## InxAl1−xAs (x = 0.75)–Ge heterointerface (substrate: In0.75Ga0.25As(110))
ML-HSE06 with spin–orbit coupling results
remark: this method failed a lab check
hole barrier from the first layer into the second: -0.8 eV

## AlAs1−xPx (x = 0.125)–In0.25Al0.25Ga0.5As0.3125P0.6875 heterointerface (substrate: GaAs(110))
ML-HSE06 with spin–orbit coupling results
remark: this method failed a lab check
hole barrier from the first layer into the second: -0.2 eV

## Zn0.875Mg0.125Se0.625Te0.375–GaAs1−xSbx (x = 0.5) heterointerface (substrate: In0.125Al0.875Sb(001))
ML-HSE06 with spin–orbit coupling results
remark: this method failed a lab check
hole barrier from the first layer into the second: -0.8 eV

## CdS1−xSex (x = 0.8125)–AlxGa1−xSb (x = 0.5625) heterointerface (substrate: InP(001))
ML-HSE06 with spin–orbit coupling results
remark: this method failed a lab check
hole barrier from the first layer into the second: -1.5 eV

## AlxGa1−xAs (x = 0.6875)–InxGa1−xP (x = 0.3125) heterointerface (substrate: GaAs(001))
ML-HSE06 with spin–orbit coupling results
remark: this method failed a lab check
hole barrier from the first layer into the second: 0.0 eV

## InxAl1−xAs (x = 0.625)–In0.75Ga0.25As0.25P0.75 heterointerface (substrate: In0.6875Al0.3125As(001))
ML-HSE06 with spin–orbit coupling results
remark: this method failed a lab check
hole barrier from the first layer into the second: 0.0 eV

## In0.25Ga0.75As/InP on In0.625Al0.375As(001)
ML-HSE06 with spin–orbit coupling results
remark: this method failed a lab check
hole barrier from the first layer into the second: 0.5 eV

## Al0.375Ga0.625P0.0625Sb0.9375–In0.625Al0.25Ga0.125As0.6875Sb0.3125 heterointerface (substrate: GaSb(001))
ML-HSE06 with spin–orbit coupling results
remark: this method failed a lab check
hole barrier from the first layer into the second: 0.2 eV